Machine-learning estimates, not calculations

When ditantalum silicide (112) [I4/mcm] on an indium arsenide (111)A [F4̄3m] substrate is calculated with ML-r2SCAN+rVV10 (remark: this method failed a lab check: work of separation), the work of separation per unit area is 2.5 J m⁻². We ran ML-r2SCAN+rVV10 on ThRh₃(110) [Pm3̄m] on a palladium diarsenide (100) [Pa3̄] substrate and found that its work of separation per unit area is 3.3 J m⁻². We ran ML-r2SCAN+rVV10 on hafnium(0001) in contact with ruthenium diboride (210) (ruthenium diboride structure) (remark: this method has passed no lab check, and failed one on pairs that react) and found that its interface separation energy is 5 J m⁻². We ran ML-r2SCAN+rVV10 on Pt₂Te₃(0001) [R3̄m] on a pentatungsten trisilicide (100) [I4/mcm] substrate and found that its work of separation per unit area is 1.2 J m⁻². We ran ML-r2SCAN+rVV10 on Pnma LaRhO3(001) on Pnma YScO3(001) and found that its work of separation per unit area is 3.6 J m⁻². We ran ML-r2SCAN+rVV10 on zirconium diboride (101̄1) [P6/mmm] on a zirconium disulfide (0001) [P3̄m1] substrate (remark: this method failed a lab check: work of separation) and found that its work of separation per unit area is 1 J m⁻². When lithium(110) in contact with titanium disilicide (010) (C54 structure) is calculated with ML-r2SCAN+rVV10 (remark: this method has passed no lab check, and failed one on pairs that react), the interface separation energy is 1.8 J m⁻². We ran ML-r2SCAN+rVV10 on PtCoO₂(011̄2) [R3̄m] on a SrBi₂O₄(100) [C2/m] substrate (remark: this method failed a lab check: work of separation) and found that its work of separation per unit area is 0.7 J m⁻².